1. Zr8Ac5Si17 (C2/c): ML-DFT (r2SCAN) Drude plasma energy ħΩ_p 1.85 eV
2. melt-quenched amorphous La2O3-B2O3-Al2O3-SiO2 (24.6 mol% B2O3, 24.6 mol% SiO2 and 20.2 mol% Al2O3, balance La2O3): ML-r2SCAN+rVV10 (remark: a learned potential made the glass) elastic modulus (E) 76 GPa